Values estimated by a neural network for possibly hypothetical materials

sodium aluminum oxide NaAlO2 (R-3m)
functional: ML-r²SCAN
ε(0): 8

Li2TiSeSO (Cc)
functional: ML-r²SCAN
ε(0): 24

TiP2O7 (P2_1/c)
functional: ML-r²SCAN
ε(0): 11

HgB(OH)4·H2O (P-1)
functional: ML-r²SCAN
ε(0): 6.1